Surrogate-model predictions

Task: estimate the ML-estimated HSE06 result for Ga on Hf's site next to K on Hf's site in HfZrO4 in Pc (an ordered alloy).
Answer: energy lowering upon pairing, Ga_Hf(-1) + K_Hf(-1) → Ga_Hf–K_Hf(-2) 1.09 eV

Task: estimate the ML-predicted HSE06 result for Ba on Al's site next to Ti on Al's site in α-Al2O3 in R-3c.
Answer: neutral complex dissociation energy 3.5 eV

Q: What does ML-predicted HSE06 give for In on Zr's site next to Sn on Zr's site in monoclinic ZrO2?
A: The complex binding energy, In_Zr(0) + Sn_Zr(0) → In_Zr–Sn_Zr(0) is 0.15 eV.

Q: What does ML-predicted HSE06 give for C at a site normally held by Hf as a nearest neighbour of the Fe_Hf substitutional defect in polar orthorhombic HfO2 (remark: shallow levels aren't counted)?
A: The location of ε(+2/+1) above the valence band edge is 0.81 eV.

Task: estimate the ML-r2SCAN result for Ti on interstitial sites, q = 0 in SiC (3C).
Answer: rate-limiting migration barrier 2.31 eV

Task: estimate the ML-estimated HSE06 result for the nearest-neighbour pair of interstitial Si and an interstitial C atom in diamond cubic Si in Fd-3m (remark: shallow levels aren't counted).
Answer: position of the +1/0 level above the VBM 0.57 eV

Q: What does ML-HSE06 give for the As-on-O substitution and the Li-on-Zn substitution side by side in zincite (ZnO)?
A: The neutral-state association energy is 1.96 eV.

Task: estimate the surrogate HSE06 result for Mg replacing a La atom next to W in place of one La atom in hexagonal La2O3 in P-3m1.
Answer: energy lowering upon pairing, Mg_La(-1) + W_La(+2) → Mg_La–W_La(+1) 0.56 eV

Task: estimate the ML-predicted HSE06 result for a single Ba atom replacing Ga and Ga on the N sublattice on neighbouring sites in wurtzite GaN.
Answer: binding energy (positive if they attract) (Ba_Ga(-1) + Ga_N(+2) → Ba_Ga–Ga_N(+1)) 2.55 eV

Q: What does surrogate r2SCAN give for Bi_i in the +3 charge state in SiO2 in P3221 (α-quartz)?
A: The activation energy for migration is 0.7 eV.

Q: What does surrogate r2SCAN give for interstitial palladium diffusion in TiO2 in P42/mnm (rutile, charge +3)?
A: The migration barrier is 1.07 eV.

Task: estimate the ML-estimated HSE06 result for the Ta_Zn substitutional defect immediately neighbouring the Si-on-Ga substitution in InGaZnO4 in P2/m (an ordered alloy) (remark: shallow levels aren't counted).
Answer: charge transition level (+3/+2) below the conduction band minimum 0.54 eV

Task: estimate the ML-predicted r2SCAN result for vacancy-assisted K on Al sites (with V_Al) with charge -5 in wurtzite AlN.
Answer: migration energy 2.71 eV